Neither calculated nor measured, every value below is a machine-learned model's estimate of what the named method would find. Some random noise has been added.

What does ML-predicted r2SCAN+rVV10 give for the work of separation (relaxed, with the impurity staying on whichever surface gives the lower energy) of the V(110)/bixbyite-type Y2O3(110) boundary decorated with 10.1 atoms of Mg per square nanometre (remark: this method failed a lab check: a work of adhesion's change between two substrates)? about 1.4 J/m².
If ML-predicted r2SCAN is used for an overlayer of Ir(111) on Ni2B(101) (CuAl2 structure) with an amount of Si equivalent to 0.86 ML at the buried interface (remark: not checked against measurements), the resulting relaxed separation work is 3.8 J/m².
Property: relaxed adhesion energy (work per area to split the interface, minimized over which surface keeps the impurity); system: the Ru(0001)/fluorite-type CaF2(111) stack with B at 1/2 monolayer coverage between the layers (remark: not checked against measurements); ML-predicted r2SCAN value: 0.5 J/m².
Evaluating the relaxed separation work for LaScO3(010) (orthorhombic perovskite structure) coated with Nb(110), with 1.2e15 atoms/cm² of F at the boundary (remark: this method failed a lab check: a work of adhesion's change between two substrates) with ML-predicted r2SCAN+rVV10 gives 1.4 J/m2.
